The (021) facet of SrLaCuO3 (strontium lanthanum copper oxide) (space group Cmcm) was studied in ML-r²SCAN, where its estimated band gap at the surface equals 2.0 eV.
Within ML-r²SCAN, Gd2O2(CN2) (gadolinium dioxymonocyanamide) (space group P-3m1) is found to have an estimated minimum direct band gap with spin-orbit coupling of 4.0 eV.
Within ML-r²SCAN, Sr8Y3Mg18Ag2Au6 (space group P4/mmm) is found to have an ε_2 at 5 eV excluding the intraband (Drude) term of 3.1.
Cu(PF6)2 (space group P-1) was studied in ML-r²SCAN+rVV10 shifted to the HSE06 gap, where its threshold energy for direct absorption of 10 per micrometer equals 7.4 eV.
intermetallic Sc2MgAg4Zn (space group R-3m) was studied in ML-r²SCAN, where its resistivity–mean free path product along the best axis equals 12 ×10⁻¹⁶ Ω m².
CaMg3Se4 (space group P-3m1) was studied in ML-r²SCAN shifted to the HSE06 gap, where its c-axis refractive index at 589 nm equals 2.5.
elpasolite F6K2LuNa was studied in ML-HSE, where its estimated E_g^dir equals 8.3 eV.
Within ML-r²SCAN, MnTiSe4 (space group C2/m) is found to have a Fermi velocity v_F (rms) of 3.7 ×10⁵ m/s.
Within ML-r²SCAN+rVV10, CsICl2(01-12) covered by Zr9S2(001) is found to have a minimum distance across the interface d_min of 2.5 Å.
Mg2CuAs5O14 (space group P63/mcm) was studied in ML-DD-r²SCANH with spin-orbit coupling, where its minimum direct energy gap less the fundamental gap with the dielectric-dependent hybrid DD-r²SCANH equals 0.09 eV.
Within ML-r²SCAN+SOC, CdCl2O2 (space group C2/m) is found to have a valence-band spin splitting Δ_v of 0.0 meV.
Within ML-r²SCAN, intermetallic YMg4Ag (space group F-43m) is found to have an ε_2 at 1 eV excluding the intraband (Drude) term of 46.